A fitted model's guesses for possibly hypothetical materials (not first-principles results)

We ran ML-r²SCAN on the (001) surface plane of Sr16PtSn7O30(O2) (space group Pm) and found that its surface energy σ is 0.8 J m⁻². We ran ML-PBEsol on the (10-10) Sc2InN surface (space group P63/mmc) and found that its surface energy σ is 1.3 J m⁻². We ran ML-r2SCAN+rVV10 on the (100) ordered MgGa0.2Al1.8S4 surface (space group I-4) and found that its surface energy σ is 0.8 J m⁻². We ran ML-r²SCAN on the (110) Hf2GeO2 surface (space group I4/mmm) and found that its surface energy σ is 1.1 J m⁻².